# Surrogate-model predictions for possibly hypothetical materials

We ran ML-r2SCAN+rVV10 on the (131) surface of LaNa3Br6 (C2) and found that its surface energy is 0.3 J/m². When amorphous (ZrO2)0.947(Y2O3)0.053 is calculated with ML-r2SCAN+rVV10 (remark: a learned potential made the glass), the density is 5.5 g/cm³. We ran ML-r2SCAN+rVV10 on the (01-1) surface of BaGa2GeS6 (P1) and found that its ionization potential is 5.9 eV. We ran ML-r2SCAN+rVV10 with HSE06 band edges on CsAu(110) on top of ZnSiO3(100), coincidence cell 2 and found that its valence offset (film less substrate) is 3.2 eV. We ran ML-r2SCAN+rVV10 on C10H10V4O2 (P-1) and found that its mean electron mass is 7 electron masses. When amorphous (SiO2)0.56(MgO)0.31(ZnO)0.13 is calculated with ML-r2SCAN (remark: a learned potential made the glass), the static dielectric constant is 6.7. When the Li4SrO (110) surface (P4/nmm) is calculated with ML-r2SCAN, the surface energy is 0.5 J/m². When NaCrTe2 (P6_3mc) is calculated with ML-r2SCAN, the estimated band gap is 0.5 eV. When the In0.1875Al0.3125Ga0.5As0.375P0.625–GaAs heterointerface, strained to ZnS (110) is calculated with ML-HSE06+SOC (remark: this method failed a lab check), the electron barrier from the first layer into the second is 0.1 eV. We ran ML-r2SCAN on K8U2Pb3C3O22 (I-4m2) and found that its hole mass is 4 m_e. When the AgTaO3–LaGa0.5Sc0.5O3 heterointerface, strained to Ca0.5Pb0.5Zr0.5Ge0.5O3 (001) is calculated with an ML model of a dielectric-dependent hybrid+SOC (remark: this method failed a lab check), the electron barrier from the first layer into the second is 2.7 eV. We ran ML-HSE06 on NiCd3(CO3)4 (R-3) and found that its estimated band gap is 4.9 eV. When amorphous Sb35Te38Se27 (at.%) is calculated with ML-r2SCAN with HSE06's shift (remark: a learned potential made the glass; this method failed a lab check), the estimated Tauc gap is 0.8 eV. When natisite-type Li2TiGeO5 is calculated with ML-r2SCAN, the hole mass is 1.9 m_e. When amorphous (In2O3)0.224(SiO2)0.354(SnO2)0.286(Al2O3)0.136 is calculated with ML-r2SCAN+rVV10 (remark: a learned potential made the glass), the formation energy is -2.3 eV/atom. We ran ML-r2SCAN on amorphous Sn56In34Al10 oxide (remark: a learned potential made the glass) and found that its static dielectric constant is 15.